Estimates for ideal, clean interfaces

{"compound": "film of lanthanum oxyselenide (0001) on cubic carbon(110)", "method": "ML-estimated r2SCAN+rVV10", "W_sep [J m⁻²]": 1.6}
{"compound": "film of silver phosphate (100) on barium zirconate (100)", "method": "ML-estimated r2SCAN+rVV10", "W_sep [J m⁻²]": 1.6}
{"compound": "film of PdCoO₂(0001) on bismuth diselenide (100)", "method": "ML-estimated r2SCAN+rVV10", "remark": "this method failed a lab check: work of separation", "W_sep [J m⁻²]": 3.1}
{"compound": "Ibam V6Si5(010) on Pmmn RuB2(001)", "method": "ML-estimated r2SCAN+rVV10", "W_sep [J m⁻²]": 3.9}
{"compound": "film of platinum(110) on platinum diphosphide (110)", "method": "ML-estimated r2SCAN+rVV10", "remark": "this method failed a lab check: work of separation", "W_sep [J m⁻²]": 4.3}
{"compound": "film of pentatungsten trisilicide (100) on scandium monosilicide (010)", "method": "ML-estimated r2SCAN+rVV10", "W_sep [J m⁻²]": 2.3}
{"compound": "film of silicon(100) on zinc chromite (100)", "method": "ML-estimated r2SCAN+rVV10", "W_sep [J m⁻²]": 2.9}
{"compound": "film of bcc tungsten(110) on gadolinium orthogallate (001)", "method": "ML-estimated r2SCAN+rVV10", "remark": "this method failed a lab check: work of separation", "W_sep [J m⁻²]": 2.7}
{"compound": "film of RbHoS₂(0001) on barium molybdate (101)", "method": "ML-estimated r2SCAN+rVV10", "W_sep [J m⁻²]": 0.7}
{"compound": "film of platinum(110) on ruthenium diboride (110)", "method": "ML-estimated r2SCAN+rVV10", "W_sep [J m⁻²]": 4.5}
{"compound": "Ibam SiSe2(010) on Pnma YF3(010)", "method": "ML-estimated r2SCAN+rVV10", "W_sep [J m⁻²]": 0.2}
{"compound": "film of ScPt₃(110) on nickel monosilicide (001)", "method": "ML-estimated r2SCAN+rVV10", "W_sep [J m⁻²]": 4.2}